Machine-learning estimates for real and hypothetical materials (not simulated directly).

When the β-AlIn₀.₅Ga₀.₅O₃/β-(Al₀.₇₅Ga₀.₂₅)₂O₃ interface (substrate: β-Ga₂O₃(010)) is calculated with an ML model of a dielectric-dependent hybrid+SOC (remark: this method failed a lab check), the ΔE_c (β-Al₁.₅Ga₀.₅O₃ relative to β-AlIn₀.₅Ga₀.₅O₃) is 1.4 eV.
When the β-AlGaO₃/β-(Al₀.₇₅In₀.₂₅)₂O₃ interface (substrate: β-Al₀.₇₅Ga₁.₂₅O₃(001)) is calculated with an ML model of a dielectric-dependent hybrid+SOC (remark: this method failed a lab check), the ΔE_c (β-Al₁.₅In₀.₅O₃ relative to β-AlGaO₃) is -0.2 eV.
We ran an ML model of a dielectric-dependent hybrid+SOC on the K₀.₅Ag₀.₅Ta₀.₅Nb₀.₅O₃/K₀.₅Na₀.₅TaO₃ interface (substrate: Y₀.₅Bi₀.₅Sc₀.₇₅Lu₀.₂₅O₃(001)) (remark: this method failed a lab check) and found that its ΔE_c (K₀.₅Na₀.₅TaO₃ relative to K₀.₅Ag₀.₅Ta₀.₅Nb₀.₅O₃) is 0.4 eV.
We ran an ML model of a dielectric-dependent hybrid+SOC on the CaGeO₃/AgSbO₃ interface (substrate: Ba₀.₅Sr₀.₅TiO₃(001)) (remark: this method failed a lab check) and found that its ΔE_c (AgSbO₃ relative to CaGeO₃) is -1.9 eV.
When the Ba₀.₅Ca₀.₅SnO₃/YSc₀.₂₅In₀.₇₅O₃ interface (substrate: PbSnO₃(001)) is calculated with an ML model of a dielectric-dependent hybrid+SOC (remark: this method failed a lab check), the ΔE_c (YSc₀.₂₅In₀.₇₅O₃ relative to Ba₀.₅Ca₀.₅SnO₃) is 2.2 eV.
We ran an ML model of a dielectric-dependent hybrid+SOC on the Sr₀.₅Pb₀.₅Sn₀.₇₅Ti₀.₂₅O₃/KNbO₃ interface (substrate: CaHfO₃(001)) (remark: this method failed a lab check) and found that its ΔE_c (KNbO₃ relative to Sr₀.₅Pb₀.₅Sn₀.₇₅Ti₀.₂₅O₃) is -1.7 eV.
When LaAl0.75Sc0.25O3/K0.5Na0.5SbO3 on PrScO3(001) is calculated with an ML model of a dielectric-dependent hybrid+SOC (remark: this method failed a lab check), the ΔE_c (K₀.₅Na₀.₅SbO₃ relative to LaAl₀.₇₅Sc₀.₂₅O₃) is -4.0 eV.
We ran an ML model of a dielectric-dependent hybrid+SOC on the K₀.₅Na₀.₅TaO₃/Ba₀.₅Sr₀.₅ZrO₃ interface (substrate: CaZrO₃(001)) (remark: this method failed a lab check) and found that its ΔE_c (Ba₀.₅Sr₀.₅ZrO₃ relative to K₀.₅Na₀.₅TaO₃) is 1.4 eV.